Learned estimates of DFT results for real and hypothetical materials (not simulated directly)

| crystal | space group | theory | result |
|---|---|---|---|
| Ba3Sn2B2 | P21/m | ML-r²SCAN | plasma energy in r2SCAN 1.78 eV |
| Ca3 Ga7 Pt2 | R$\bar{3}$m, rhombohedral | ML-r²SCAN | plasma frequency 4.79 eV |
| Fe1 Ni1 | P4/mmm, tetragonal | ML-r²SCAN | plasma frequency 7.24 eV |
| Y2AgGe2 | P4/mbm | ML-r²SCAN | plasma frequency 3.27 eV |